amorphous P₀.₇Ti₀.₃O₁.₆₅–GaN interface / ML-r2SCAN with hybrid band edges (remark: a learned potential made the glass; this method failed a lab check) / barrier height for electrons going from GaN to P₀.₇Ti₀.₃O₁.₆₅ 2.39 eV
amorphous B0.8Sr0.2O1.4 on monolayer MoTe2 / ML-r2SCAN with hybrid band edges (remark: a learned potential made the glass; this method failed a lab check) / barrier height for electrons going from MoTe₂ to B₀.₈Sr₀.₂O₁.₄ 2.77 eV
amorphous Y₀.₈Ti₀.₂O₁.₆–GaN interface / ML-r2SCAN with hybrid band edges (remark: a learned potential made the glass; this method failed a lab check) / barrier height for electrons going from GaN to Y₀.₈Ti₀.₂O₁.₆ 1.40 eV
amorphous Nb₂Zr₂O₉–GaN interface / ML-r2SCAN with hybrid band edges (remark: a learned potential made the glass; this method failed a lab check) / barrier height for electrons going from GaN to Nb₂Zr₂O₉ 0.92 eV
amorphous Sm₀.₉Y₀.₁O₁.₅–4H-SiC interface / ML-r2SCAN with hybrid band edges (remark: a learned potential made the glass; this method failed a lab check; 4f levels left out) / barrier height for electrons going from 4H-SiC to Sm₀.₉Y₀.₁O₁.₅ -0.36 eV
amorphous Ga0.7La0.3O1.5 on 4H-SiC / ML-r2SCAN with hybrid band edges (remark: a learned potential made the glass; this method failed a lab check) / barrier height for electrons going from 4H-SiC to Ga₀.₇La₀.₃O₁.₅ -0.32 eV
amorphous GaYO₃–GaN interface / ML-r2SCAN with hybrid band edges (remark: a learned potential made the glass; this method failed a lab check) / barrier height for electrons going from GaN to GaYO₃ 0.98 eV
amorphous Ge₂Sc₂O₇–1L MoSe₂ interface / ML-r2SCAN with hybrid band edges (remark: a learned potential made the glass; this method failed a lab check) / barrier height for electrons going from MoSe₂ to Ge₂Sc₂O₇ 1.16 eV
amorphous Si₀.₈Nd₀.₂O₁.₉–GaN interface / ML-r2SCAN with hybrid band edges (remark: a learned potential made the glass; this method failed a lab check; 4f levels left out) / barrier height for electrons going from GaN to Si₀.₈Nd₀.₂O₁.₉ 3.48 eV
amorphous Sn₀.₈Ti₀.₂O₁.₂–GaN interface / ML-r2SCAN with hybrid band edges (remark: a learned potential made the glass; this method failed a lab check) / barrier height for electrons going from GaN to Sn₀.₈Ti₀.₂O₁.₂ 0.01 eV
amorphous Hf0.8Mg0.2O1.8 on 4H-SiC / ML-r2SCAN with hybrid band edges (remark: a learned potential made the glass; this method failed a lab check) / barrier height for electrons going from 4H-SiC to Hf₀.₈Mg₀.₂O₁.₈ 0.90 eV
amorphous Ca₀.₉Zr₀.₁O₁.₁–4H-SiC interface / ML-r2SCAN with hybrid band edges (remark: a learned potential made the glass; this method failed a lab check) / barrier height for electrons going from 4H-SiC to Ca₀.₉Zr₀.₁O₁.₁ -0.54 eV
amorphous Sm0.6Ti0.4O1.7 on monolayer WS2 / ML-r2SCAN with hybrid band edges (remark: a learned potential made the glass; this method failed a lab check; 4f levels left out) / barrier height for electrons going from WS₂ to Sm₀.₆Ti₀.₄O₁.₇ 2.25 eV
amorphous La₀.₇Mg₀.₃O₁.₃₅–4H-SiC interface / ML-r2SCAN with hybrid band edges (remark: a learned potential made the glass; this method failed a lab check) / barrier height for electrons going from 4H-SiC to La₀.₇Mg₀.₃O₁.₃₅ 0.18 eV
amorphous Be₀.₆La₀.₄O₁.₀₃N₀.₁₁–1L MoS₂ interface / ML-r2SCAN with hybrid band edges (remark: a learned potential made the glass; this method failed a lab check) / barrier height for electrons going from MoS₂ to Be₀.₆La₀.₄O₁.₀₃N₀.₁₁ 3.44 eV
amorphous Sn₀.₄Zr₀.₆O₂–1L WS₂ interface / ML-r2SCAN with hybrid band edges (remark: a learned potential made the glass; this method failed a lab check) / barrier height for electrons going from WS₂ to Zr₀.₆Sn₀.₄O₂ 0.16 eV
amorphous LaTbO₃–4H-SiC interface / ML-r2SCAN with hybrid band edges (remark: a learned potential made the glass; this method failed a lab check; 4f levels left out) / barrier height for electrons going from 4H-SiC to LaTbO₃ -0.08 eV
amorphous TaTbO4 on 4H-SiC / ML-r2SCAN with hybrid band edges (remark: a learned potential made the glass; this method failed a lab check; 4f levels left out) / barrier height for electrons going from 4H-SiC to TaTbO₄ 0.29 eV
amorphous La0.7Al0.3O1.5 on InGaAs2 / ML-r2SCAN with hybrid band edges (remark: a learned potential made the glass; this method failed a lab check) / barrier height for electrons going from InGaAs₂ to La₀.₇Al₀.₃O₁.₅ 2.94 eV
amorphous Hf₀.₇In₀.₃O₁.₈₅–4H-SiC interface / ML-r2SCAN with hybrid band edges (remark: a learned potential made the glass; this method failed a lab check) / barrier height for electrons going from 4H-SiC to Hf₀.₇In₀.₃O₁.₈₅ -0.38 eV
amorphous Zr₀.₄Si₀.₆O₂–4H-SiC interface / ML-r2SCAN with hybrid band edges (remark: a learned potential made the glass; this method failed a lab check) / barrier height for electrons going from 4H-SiC to Si₀.₆Zr₀.₄O₂ 1.72 eV
amorphous TmGaO3 on GaN / ML-r2SCAN with hybrid band edges (remark: a learned potential made the glass; this method failed a lab check; 4f levels left out) / barrier height for electrons going from GaN to TmGaO₃ 0.97 eV
amorphous Hf₀.₆Sc₀.₄O₁.₈–3C-SiC interface / ML-r2SCAN with hybrid band edges (remark: a learned potential made the glass; this method failed a lab check) / barrier height for electrons going from 3C-SiC to Hf₀.₆Sc₀.₄O₁.₈ 2.50 eV
amorphous Sr0.7Ga0.3O1.15 on 4H-SiC / ML-r2SCAN with hybrid band edges (remark: a learned potential made the glass; this method failed a lab check) / barrier height for electrons going from 4H-SiC to Sr₀.₇Ga₀.₃O₁.₁₅ -0.32 eV
amorphous Sn1O1.71N0.19 on Ga2AsSb / ML-r2SCAN with hybrid band edges (remark: a learned potential made the glass; this method failed a lab check) / barrier height for electrons going from Ga₂AsSb to Sn₁O₁.₇₁N₀.₁₉ -0.61 eV
amorphous Ge₀.₆Dy₀.₄O₁.₈–AlGaAs₂ interface / ML-r2SCAN with hybrid band edges (remark: a learned potential made the glass; this method failed a lab check; 4f levels left out) / barrier height for electrons going from AlGaAs₂ to Ge₀.₆Dy₀.₄O₁.₈ 0.45 eV
amorphous Hf₀.₅Zr₀.₅O₁.₄₅N₀.₃₆–4H-SiC interface / ML-r2SCAN with hybrid band edges (remark: a learned potential made the glass; this method failed a lab check) / barrier height for electrons going from 4H-SiC to Hf₀.₅Zr₀.₅O₁.₄₅N₀.₃₆ 0.05 eV
amorphous P₀.₉Y₀.₁O₂.₄–Ga₂AsP interface / ML-r2SCAN with hybrid band edges (remark: a learned potential made the glass; this method failed a lab check) / barrier height for electrons going from Ga₂AsP to P₀.₉Y₀.₁O₂.₄ 3.81 eV
amorphous In₀.₈Lu₀.₂O₁.₅–1L MoS₂ interface / ML-r2SCAN with hybrid band edges (remark: a learned potential made the glass; this method failed a lab check) / barrier height for electrons going from MoS₂ to In₀.₈Lu₀.₂O₁.₅ -0.20 eV
amorphous Si0.8Ba0.2O1.8 on GaN / ML-r2SCAN with hybrid band edges (remark: a learned potential made the glass; this method failed a lab check) / barrier height for electrons going from GaN to Si₀.₈Ba₀.₂O₁.₈ 3.20 eV
amorphous Ti₀.₆Zn₀.₄O₁.₆–Si interface / ML-r2SCAN with hybrid band edges (remark: a learned potential made the glass; this method failed a lab check) / barrier height for electrons going from Si to Ti₀.₆Zn₀.₄O₁.₆ 0.40 eV
amorphous Si₀.₅Zr₀.₅O₁.₇₁N₀.₁₉–1L MoS₂ interface / ML-r2SCAN with hybrid band edges (remark: a learned potential made the glass; this method failed a lab check) / barrier height for electrons going from MoS₂ to Si₀.₅Zr₀.₅O₁.₇₁N₀.₁₉ 2.03 eV